Formula, Space group, Functional, Remark, Result
KRb3MoWO8, "P-3m1, trigonal", ML-r²SCAN, -, single-crystal elastic constant C12 25 GPa
Ni3B on diamond(100), -, ML-r²SCAN with HSE06 band edges, this method failed a lab check, E_F − E_v at the interface 0.9 eV
P4/nmm CuMnAs(001) on P-4m2 AlInP2(100) [zincblende (110)], -, ML-r²SCAN+rVV10 with HSE06 band edges, this method failed a lab check, E_F − E_v at the interface 1.2 eV
Mg3NiGe4P8, C2, ML-r²SCAN, -, ρ 3.3 g/cm3